According to ML-r²SCAN, the (10-10) intermetallic Ti2TbRe3 surface (R-3, no. 148) has a work function φ of 3.42 eV. According to ML-r²SCAN on a learned potential's paths, Li diffusion via vacancies in ordered LiTa$_{0.25}$Nb$_{0.75}$O$_3$ (R3) (ion charge: 1, path: the easiest) has an E$_{mig}$ of 1.26 eV. According to ML-r²SCAN, from the Fermi surface, CSe$_4$Y$_5$ (I4/m) has a mean intraband plasma frequency of 4.15 eV. According to ML-r²SCAN, CuIr$_4$P$_2$Y (P4/mmm) has an estimated energy band gap of 0.00 eV. According to ML-r²SCAN+rVV10 with HSE06 band edges, 1L PbI$_2$ contacted by 1T-TaSe$_2$ (remark: this method failed a lab check) has an n-type barrier height of 0.73 eV. At the ML-r²SCAN+rVV10 level, a neutral H vacancy in Sr(SeH)2 (P-3m1) (H-rich) shows a defect formation energy of 1.15 eV. According to ML-r²SCAN+rVV10, AsB$_6$ (Pm-3m) has an orientation-averaged linear expansion coefficient α(300 K) of 3.3 10⁻⁶/K. According to ML-r²SCAN, Ho2NBr3 (Pbcn) (remark: without LO-TO splitting) has a maximum zone-center phonon frequency (no LO-TO splitting) of 624 1/cm. At the ML-r²SCANh level, Ni$_3$O$_6$Sc$_2$ (C2/m) shows a static dielectric constant ε$_0$ of 14.7. At the ML-r²SCAN+rVV10 level, AgLaS$_3$Sr (Pnma) shows a ΔE$_f$ of -1.93 eV atom⁻¹. At the ML-HSE06 level, P on Si's site in Cu2CdSiTe4 (I-42m) (remark: further charges may be stable) shows a (1+/0) donor level above the valence band of 0.67 eV. According to an ML model of the study of adsorption in HSE06 (starting from r²SCAN's structures), C$_2$NS$_3$Y$_6$(131) surface (C2/m) has an O adsorption energy (HSE06) of -1.19 eV.